# ML estimates

[ML-r²SCAN] YSn₂Ge(010) slab in Cmcm: CH₃ adsorption energy using the regularized-restored SCAN (r²SCAN) functional = 0.5 eV
[ML-RPBE] ScCrC2 in P63/mmc, (10-10) surface: energy of hydrogen adsorption with the revised Perdew–Burke–Ernzerhof (RPBE) functional = -0.4 eV